Rough figures, taken from calculations and perturbed at random

1. corundum (alumina), F-on-O substitution paired with a C-on-Al substitution (F_O–C_Al): approximate HSE (remark: C_Al–F_O can rearrange into a lower defect) charge-state transition level (0/+) referenced to the VBM 5.03 eV
2. monoclinic gallium oxide, Zn-on-Ga substitution paired with a N-on-O substitution (Zn_Ga–N_O): approximate HSE charge-state transition level (2+/3+) referenced to the VBM 1.19 eV